At the ML-DFT (r2SCAN) level, amorphous Si86Sc14 oxynitride with 27% N (remark: a learned potential made the glass) shows a formation energy of -2.42 eV/atom. At the ML-HSE06 with spin–orbit coupling level, In0.3125Ga0.6875As0.5Sb0.5/In0.4375Ga0.5625As on InP(001) (remark: this method failed a lab check) shows an electron barrier from the first layer into the second of -0.32 eV.